## Li4Y5Ti3WN12 [Cmmm]
ML-DFT-r2SCAN results
G-modulus: 128 GPa

## K8Rb3Tl4Ga3I24 [P1]
ML-r2SCAN+rVV10 results
G-modulus: 4.2 GPa